| formula | space group | system | theory | remark | result |
|---|---|---|---|---|---|
| Ni₂BeSi₂ | P-3m1 | (20-21) slab | ML-BEEF-vdW, on RPBE's structures | - | adsorption energy ΔE_N calculated with the BEEF-vdW functional -0.19 eV |
| In0.3125Ga0.6875As0.75Sb0.25/In0.5625Ga0.4375As on InP(001) | - | - | ML-HSE06 + SOC | this method failed a lab check | conduction band discontinuity ΔE_c (positive if higher in In₀.₅₆₂₅Ga₀.₄₃₇₅As) -0.16 eV |